Q: What does ML-HSE06 + spin-orbit coupling give for the junction between Ga0.625In0.375As and In0.1875Al0.25Ga0.5625P (substrate: InAs0.25P0.75(001)) (remark: this method failed a lab check)?
A: The hole barrier from the first layer into the second is 0.27 eV.

Q: What does ML-r2SCAN with HSE06 band edges give for As on Si's site in BeSiAs2 in I-42d (remark: further charges may be stable)?
A: The transition level above valence band (0/-1) is 1.55 eV.

Q: What does ML-r2SCAN+rVV10 with HSE06 band edges give for the ZnSe2 (100) (Pa-3)/MgGeP2 (001) (I-42d) heterojunction?
A: The valence offset (film less substrate) is 0.47 eV.

Task: estimate the ML-r2SCAN result for NiAu2Ge in P4/mmm.
Answer: bulk modulus 144 GPa

Task: estimate the ML-r2SCAN result for Y12Co9Ge4Sb11 in P-6.
Answer: plasma frequency 1.41 eV

Q: What does ML-r2SCAN+rVV10 give for Zn3H2C12Se6O20F22 in R-3 (remark: without LO-TO splitting)?
A: The highest zone-center phonon is 2103 cm-1.

Task: estimate the ML-HSE06 result for the BaZnTeO5 (310) surface in C2/c (from the bulk band edges).
Answer: ionization potential 7.42 eV

Task: estimate the ML-r2SCAN+U result for CaMnO2Cl in C2/m (remark: without LO-TO splitting).
Answer: highest zone-center phonon 621 cm-1

Task: estimate the ML-HSE06 result for Cs2MgCdP2 in P-4m2.
Answer: predicted band gap 1.54 eV

Q: What does ML-r2SCAN+rVV10 give for amorphous Hf-La-Al-O (cation ratio Hf:La:Al = 40:36:24) (remark: a learned potential made the glass)?
A: The Young's modulus is 111 GPa.

Q: What does an ML model of a calculation of effective masses (r2SCAN on HSE06's structure, without spin-orbit coupling) give for MgAs2N4 in Fd-3m?
A: The mean hole mass is 1.33 mₑ.

Q: What does ML-HSE06 give for Ag4Ir6O19 in Imm2?
A: The predicted band gap is 0.00 eV.